At the ML-r²SCAN level, hexagonal intermetallic CaAu4Sn2 in No. 176 shows a least unscreened plasma energy over polarisations of 3.6 eV.
According to ML-r²SCAN, tetragonal Sr8Si12Ag3Au in No. 139 has a least unscreened plasma energy over polarisations of 0.9 eV.
At the ML-r²SCAN level, tetragonal lanthanum nickel tin antimonide La2Ni4SnSb3 in No. 115 shows a least unscreened plasma energy over polarisations of 3.2 eV.
According to ML-r²SCAN, orthorhombic intermetallic TaVY3 in No. 63 has a least unscreened plasma energy over polarisations of 1.7 eV.
According to ML-r2SCAN+U, trigonal iron gallium oxide FeGa2O6 in No. 162 has a least unscreened plasma energy over polarisations of 1.7 eV.
According to ML-r²SCAN, rhombohedral AuCuGa2Mg6Th6Ca4 in No. 160 has a least unscreened plasma energy over polarisations of 1.5 eV.
At the ML-r²SCAN level, monoclinic Au2Ni2Cu8TaZr2 in No. 12 shows a least unscreened plasma energy over polarisations of 2.4 eV.
At the ML-r²SCAN level, tetragonal intermetallic IrPd6Pt in No. 123 shows a least unscreened plasma energy over polarisations of 5.1 eV.
According to ML-r2SCAN+rVV10, Ba2AuSiAs in P21/m has a least unscreened plasma energy over polarisations of 0.6 eV.
According to ML-r²SCAN, trigonal iron palladium telluride FePd7Te2 in No. 156 has a least unscreened plasma energy over polarisations of 2.0 eV.
According to ML-r²SCAN, trigonal ordered Ba0.5Ca0.5AuGa in No. 164 has a least unscreened plasma energy over polarisations of 2.6 eV.
According to ML-r²SCAN, tetragonal FeGa4CrV6C4 in No. 123 has a least unscreened plasma energy over polarisations of 1.2 eV.
According to ML-r²SCAN, Ca5AuCu6 in Immm has a least unscreened plasma energy over polarisations of 4.0 eV.
At the ML-r²SCAN level, tetragonal intermetallic ScInGa2 in No. 123 shows a least unscreened plasma energy over polarisations of 6.4 eV.
At the ML-r²SCAN level, ZrNbGe2Sb2 in P4mm shows a least unscreened plasma energy over polarisations of 1.7 eV.
At the ML-r²SCAN level, tetragonal ordered Ta2.5Nb0.5Sn in No. 115 shows a least unscreened plasma energy over polarisations of 3.3 eV.
At the ML-r²SCAN level, orthorhombic yttrium gold silicide YAu4Si in No. 63 shows a least unscreened plasma energy over polarisations of 4.0 eV.
At the ML-r²SCAN level, Li3Co2Ga in P4/mmm shows a least unscreened plasma energy over polarisations of 2.9 eV.
At the ML-r²SCAN level, ZnCu2NiPd28 in P1 shows a least unscreened plasma energy over polarisations of 4.1 eV.
At the ML-r²SCAN level, tetragonal intermetallic HfPd6Ir in No. 123 shows a least unscreened plasma energy over polarisations of 3.4 eV.
At the ML-r²SCAN level, Sr5Zr2Nb2V4Cu2 in Immm shows a least unscreened plasma energy over polarisations of 1.1 eV.
According to ML-r²SCAN, orthorhombic intermetallic Fe4NiAl5 in No. 47 has a least unscreened plasma energy over polarisations of 2.2 eV.
At the ML-r²SCAN level, monoclinic Rh3Mo2Ni3Al10Np6 in No. 8 shows a least unscreened plasma energy over polarisations of 1.3 eV.
At the ML-r²SCAN level, tetragonal intermetallic Fe2Pd3 in No. 139 shows a least unscreened plasma energy over polarisations of 5.8 eV.
At the ML-r²SCAN level, tetragonal Co9Si2Sb in No. 123 shows a least unscreened plasma energy over polarisations of 4.3 eV.
At the ML-r²SCAN level, hexagonal intermetallic BaAg6Al4 in No. 187 shows a least unscreened plasma energy over polarisations of 4.9 eV.
According to ML-r²SCAN, NiInZn6 in P4/mmm has a least unscreened plasma energy over polarisations of 7.4 eV.
At the ML-r²SCAN level, Hf3Ir2Ga3 in P-62m shows a least unscreened plasma energy over polarisations of 2.9 eV.
According to ML-r²SCAN, Sc3Pd2AuIn3 in P-62m has a least unscreened plasma energy over polarisations of 1.9 eV.
According to ML-r2SCAN+rVV10, orthorhombic francium lutetium copper sulfide FrLuCuS3 in No. 63 has a least unscreened plasma energy over polarisations of 0.7 eV.
According to ML-r²SCAN, rhombohedral intermetallic Ta2Zn17 in No. 166 has a least unscreened plasma energy over polarisations of 3.7 eV.
At the ML-r²SCAN level, tetragonal intermetallic ZrMnAu4 in No. 123 shows a least unscreened plasma energy over polarisations of 3.7 eV.